Crystal & Symmetry & Case & Functional & Remark & Result \\
\hline
monoclinic Pd-Au-Sn compound PdAuSn2 & No. 11 & - & ML-r²SCAN & - & spectral width of the indefinite-permittivity range 0.000 eV \\
monoclinic MnCa2GeO6 & No. 14 & - & ML-r2SCAN+U & - & min(E_non-FM) − EFM -3 meV per magnetic atom \\
tetragonal Nb2PI8Cl5 & No. 142 & - & ML-r2SCAN + spin-orbit coupling & - & Eg (r2SCAN+SOC) 1.25 eV \\
SbOF & Pnma & - & ML-r2SCAN+rVV10 and r2SCAN & - & polaron-renormalized hole effective mass 4.0 m_e \\
hexagonal Sr-Ca-Mg-Cu compound Sr6CaMg3Cu & No. 187 & - & ML-r²SCAN & - & longitudinal sound velocity 3.26 km s⁻¹ \\
orthorhombic Mg6Ca3SrBa2O12 & No. 47 & T = 300 K & ML-r²SCAN & - & isochoric heat capacity per unit volume 2.56 MJ/(m³ K) \\
orthorhombic lanthanum palladium phosphide (La3Pd4P4) & No. 71 & - & ML-r²SCAN & - & largest principal plasma frequency 3.08 eV \\
Na4OI2(001) [I4/mmm] on GeO2(10-11) [P3121] & - & - & ML-r2SCAN+rVV10 & - & shortest interatomic distance across the interface 2.26 Å \\
orthorhombic Sr-Sc-In compound Sr2ScIn2 & No. 71 & - & ML-r²SCAN & - & stiffness coefficient c33 59 GPa \\
amorphous Se-As-Ge (29 at.% As and 25 at.% Ge, balance Se) & - & - & ML-r2SCAN+rVV10 & a learned potential made the glass & ⟨CN⟩ 2.8 \\
MoGa16Si15 & Cm & - & ML-r²SCAN & - & min(E_non-FM) − EFM -4 meV per magnetic atom \\
cubic Pb26CsS26Br & No. 225 & - & ML-r²SCAN & - & net spin moment 0.000 μ_B/atom \\
trigonal Cd2SeO & No. 156 & - & ML-r2SCAN+rVV10 and r2SCAN & - & polaron-renormalized hole effective mass 1.17 m_e \\
orthorhombic neodymium yttrium oxide (Nd7YO12) & No. 24 & - & ML-r2SCAN and HSE06 & - & longitudinal piezoelectric e constant maximised over direction 0.03 C/m2 \\
tetragonal rubidium cesium chromium fluoride (Rb2CsCrF6) & No. 87 & - & ML-r2SCAN+U & - & vib. free energy (200 K) 13.0 meV per atom \\
monoclinic rubidium bismuth scandium selenide (Rb2BiScSe4) & No. 10 & - & ML-r2SCAN+rVV10 & - & electron DOS mass mde 0.82 m_e \\